Machine-learning estimates, not calculations

tetragonal TiSb₂(112)/hexagonal Co(101̄1) junction by estimated r2SCAN+rVV10 => work of separation 3 J/m²
Pnma MoGe2(101) on P-3m1 TiTe2(0001) by estimated r2SCAN+rVV10 => work of separation 0.9 J/m²
C2/m NbSb2(10-1) on P-3m1 Tm2O2S(0001) by estimated r2SCAN+rVV10 (remark: this method failed a lab check: work of separation) => work of separation 0.7 J/m²
P-3m1 Ta2C(0001) on R-3m TlErS2(0001) by estimated r2SCAN+rVV10 (remark: this method failed a lab check: work of separation) => work of separation 1.1 J/m²
tetragonal YSi₂(001)/cubic Ti₂C(100) junction by estimated r2SCAN+rVV10 => work of separation 2.9 J/m²
delafossite PtCoO₂(112̄0)/hexagonal Hf₃Al₃C₅(0001) junction by estimated r2SCAN+rVV10 => work of separation 3.5 J/m²
orthorhombic AuSn₄(110)/cubic LaP(100) junction by estimated r2SCAN+rVV10 (remark: this method failed a lab check: work of separation) => work of separation 1.1 J/m²
fcc Cu(100)/hexagonal Ta₃AlC₂(0001) junction by estimated r2SCAN+rVV10 => work of separation 4.2 J/m²
Re(0001) on YF₃(001) by estimated r2SCAN+rVV10 (remark: this method failed a lab check: a work of adhesion's change between two substrates) => work of separation 0.7 J/m²
orthorhombic Pd₂B(010)/rhombohedral KLaTe₂(101̄4) junction by estimated r2SCAN+rVV10 (remark: this method failed a lab check: work of separation) => work of separation 1.4 J/m²
tetragonal Hf₃Si₂(111)/γ-Li₃PO₄(100) junction by estimated r2SCAN+rVV10 (remark: this method failed a lab check: work of separation) => work of separation 0.8 J/m²
cubic ZnSe(110)/half-Heusler DyNiSb(110) junction by estimated r2SCAN+rVV10 => work of separation 1 J/m²
tetragonal Ta₂B(101)/L12 ScRh₃(100) junction by estimated r2SCAN+rVV10 => work of separation 5.6 J/m²
tetragonal CuAu(110)/hexagonal Ru(101̄0) junction by estimated r2SCAN+rVV10 => work of separation 3.8 J/m²
Pnnm NiSb2(110) on I-42d ZnSnAs2(110) by estimated r2SCAN+rVV10 (remark: this method failed a lab check: work of separation) => work of separation 1.3 J/m²
Fm-3m YP(100) on I41md NbAs(001) by estimated r2SCAN+rVV10 => work of separation 2.7 J/m²
cubic KCl(100)/monoclinic HgCdO₂(010) junction by estimated r2SCAN+rVV10 => work of separation 0.4 J/m²
rhombohedral Ca₂PI(101̄4)/defect chalcopyrite ZnIn₂Te₄(001) junction by estimated r2SCAN+rVV10 => work of separation 0.8 J/m²
rhombohedral SrCN₂(112̄0)/hexagonal BN(0001) junction by estimated r2SCAN+rVV10 => work of separation 0.4 J/m²
cubic Na₂Se(110)/tetragonal SnO₂(100) junction by estimated r2SCAN+rVV10 => work of separation 1 J/m²
P4/mbm Mo3B2(100) on Pm-3m NdZn(111) by estimated r2SCAN+rVV10 => work of separation 3.6 J/m²
P-6m2 LiPd(10-11) on Cmc21 Al4CO4(110) by estimated r2SCAN+rVV10 (remark: this method failed a lab check: work of separation) => work of separation 1.6 J/m²
bcc V(110)/tetragonal TiAlN₂(001) [rock salt (100)] junction by estimated r2SCAN+rVV10 => work of separation 4.1 J/m²
cubic Fe(110)/tetragonal Nb₃Si₂(100) junction by estimated r2SCAN+rVV10 => work of separation 4.4 J/m²